Estimated by a model fitted to DFT

With ML-estimated r2SCAN+rVV10, we obtain for P6/mmm LaZn5 (0001)/Pnma Cr3C2 (001) a work of separation W_sep of 3.2 J/m².